Estimated by a model fitted to DFT

Within estimated HSE06, P substituting for O complexed with Y substituting for Hf in monoclinic HfO2 (remark: shallow levels aren't counted) is found to have a transition level above valence band (+4/+2) of 2.16 eV.
Sn substituting for C complexed with vanadium substituting for C in 4H-SiC was studied in estimated HSE06, where its binding energy (positive if they attract) (Fermi level at the conduction band's bottom) equals 0.25 eV.